formula & space group & system & method & remark & result \\
\hline
P63/mmc AuSn(0001) on C2/c NdNbO4(010) & - & - & ML-r2SCAN+rVV10 with HSE06 band edges & this method failed a lab check; 4f levels left out & electron barrier 1.02 eV \\
W & Im-3m & dilute Cu solute & ML-DFT-r2SCAN & - & heat of solution from its element 1.63 eV \\
SrMg(TaO$_{4}$)F & No. 15 & S$_{F}$ center & ML-r2SCAN with HSE06 band edges & further charges may be stable & transition level above valence band (+1/0) 2.68 eV \\
K$_{3}$LiAlBH$_{10}$ & No. 7 & - & ML-DFT-r2SCAN & - & electron effective mass 0.76 electron masses \\
Ir$_{3}$S$_{4}$ & No. 227 & neutral V$_{S}$ center, S-rich chemical potentials & ML-DFT-r2SCAN & - & formation energy 2.98 eV \\
elemental ruthenium & No. 194 & isolated Cu impurity & ML-DFT-r2SCAN & - & heat of solution from its element 0.90 eV \\
Ba$_{5}$Sb$_{2}$RuO$_{7}$ & No. 225 & - & ML-r2SCAN+rVV10 & - & shear modulus 42.2 GPa \\
GaN/In0.0625Al0.875Ga0.0625N on GaN(0001) & - & - & ML-HSE06 + SOC & this method failed a lab check & hole barrier from the first layer into the second 0.50 eV \\
Ti$_{4}$BeCdHgO$_{11}$ & No. 137 & - & ML-DFT-r2SCAN & - & shear modulus 89 GPa \\
Pm$\bar{3}$m CoGa(110)/R$\bar{3}$c LaCuO$_{3}$(10$\bar{1}$4) interface & - & - & ML-r2SCAN+rVV10 & this method failed a lab check & work of separation 2.55 J/m² \\
Fm-3m YN(100) on Fd-3m Gd2Sn2O7(110) & - & - & ML-r2SCAN+rVV10 with HSE06 band edges & 4f levels left out & valence offset (film less substrate) 2.52 eV \\
platinous bromide & No. 166 & - & ML-r2SCAN+rVV10 & - & hole mass 2.34 m_e \\